{"compound": "NbN(110) (rock salt type) covered by TiN(001)", "method": "ML-r²SCAN+rVV10", "remark": "this method failed a lab check", "work of adhesion (capped at twice the metal surface energy) [J/m^2]": 2.48}
{"compound": "Au(111) on Sn-ended Zr2SnC(0001) (211 MAX structure)", "method": "ML-r²SCAN+rVV10", "remark": "this method failed a lab check", "work of adhesion (capped at twice the metal surface energy) [J/m^2]": 2.19}